- In2FePd3Au2 (space group Pmmn), In and Au on each other's sites, charge: 0: ML-r²SCAN energy to exchange two nearby atoms 0.2 eV
- BaCa5O6 (space group C2/m), Ba and Ca on each other's sites, charge: 0: ML-r²SCAN energy to exchange two nearby atoms 0.1 eV
- Hf2BiS (space group P63/mmc), S and Bi on each other's sites, charge: 0: ML-r²SCAN energy to exchange two nearby atoms 1.7 eV
- Rh₅Ir₇ (space group #12), Ir/Rh site exchange, charge: 0: ML-r²SCAN energy to exchange two nearby atoms 0.0 eV
- L21 Co₂HfAl, Co/Hf site exchange, charge: 0: ML-r²SCAN energy to exchange two nearby atoms 3.0 eV
- HfAl3 (space group Pm-3m), Al and Hf on each other's sites, charge: 0: ML-r²SCAN energy to exchange two nearby atoms 1.9 eV
- YZn3As3 (space group P63/mmc), Zn and Y on each other's sites, charge: 0: ML-r²SCAN energy to exchange two nearby atoms 2.2 eV
- BaThRu₂Si₂ (space group #51), Th/Ru site exchange, charge: 0: ML-r²SCAN energy to exchange two nearby atoms 3.7 eV